The point defect F$_\text{Se}$ in scandium(III) selenide (space group Fddd, no. 70) (in the growth limit that most favours this defect) was studied in ML-r2SCAN with HSE06 band edges (remark: further charges may be stable), where its formation energy with Fermi level in mid gap equals 0.49 eV.
Within ML-r2SCAN+rVV10 with HSE06 band edges, the point defect P$_\text{Se}$ in zinc cadmium selenide (Zn$_4$CdSe$_5$) (space group I$\bar{4}$, no. 82) (in the growth limit that most favours this defect) (remark: further charges may be stable) is found to have a formation energy with Fermi level in mid gap of 0.62 eV.
The point defect Cu$_\text{As}$ in LiCu$_4$AsS$_4$ (space group P2$_1$, no. 4) (in the growth limit that most favours this defect) was studied in ML-r2SCAN with HSE06 band edges (remark: further charges may be stable), where its formation energy with Fermi level in mid gap equals 0.76 eV.
The point defect Ta$_\text{W}$ in copper tungsten sulfide (space group I$\bar{4}$2m, no. 121) (in the growth limit that most favours this defect) was studied in ML-r2SCAN+rVV10 with HSE06 band edges (remark: further charges may be stable), where its formation energy with Fermi level in mid gap equals 0.13 eV.
The point defect S$_\text{i}$ in magnesium zinc sulfide (MgZn$_2$S$_3$) (space group Imm2, no. 44) (in the growth limit that most favours this defect) was studied in ML-r2SCAN with HSE06 band edges (remark: further charges may be stable), where its formation energy with Fermi level in mid gap equals 1.81 eV.
The point defect Ni$_\text{i}$ in Bi$_2$OSe$_2$ (space group P4/nmm, no. 129) was studied in an ML model of the study of a defect (r2SCAN+rVV10, against HSE06's band edges) (remark: further charges may be stable), where its defect's formation energy in mid-gap, under the growth that favours it equals 0.74 eV.
The point defect Se$_\text{i}$ in sodium palladium selenide (Na$_2$PdSe$_2$) (space group Immm, no. 71) (in the growth limit that most favours this defect) was studied in ML-r2SCAN+rVV10 with HSE06 band edges (remark: further charges may be stable), where its formation energy with Fermi level in mid gap equals 1.05 eV.
The point defect Tm$_\text{Ba}$ in BaGeSi$_3$O$_9$ (space group P$\bar{6}$c2, no. 188) (in the growth limit that most favours this defect) was studied in ML-r2SCAN with HSE06 band edges (remark: further charges may be stable), where its formation energy with Fermi level in mid gap equals 2.03 eV.
Within ML-r2SCAN+rVV10 with HSE06 band edges, the point defect Al$_\text{Si}$ in BeCdSi$_2$As$_4$ (space group I$\bar{4}$, no. 82) (in the growth limit that most favours this defect) (remark: further charges may be stable) is found to have a formation energy with Fermi level in mid gap of -0.25 eV.
Within ML-r2SCAN+rVV10 with HSE06 band edges, the point defect v$_\text{Sr}$ in Sr-Ba-Bi compound SrBa$_2$Bi$_2$ (space group P$\bar{3}$m1, no. 164) (in the growth limit that most favours this defect) (remark: further charges may be stable) is found to have a formation energy with Fermi level in mid gap of 1.46 eV.
The point defect N$_\text{Se}$ in magnesium zinc selenide (Mg$_3$ZnSe$_4$) (space group P$\bar{4}$3m, no. 215) (in the growth limit that most favours this defect) was studied in ML-r2SCAN with HSE06 band edges (remark: further charges may be stable), where its formation energy with Fermi level in mid gap equals 1.86 eV.
Within ML-r2SCAN with HSE06 band edges, the point defect F$_\text{O}$ in strontium zinc oxide (SrZn$_2$O$_3$) (space group Immm, no. 71) (in the growth limit that most favours this defect) (remark: further charges may be stable) is found to have a formation energy with Fermi level in mid gap of 0.12 eV.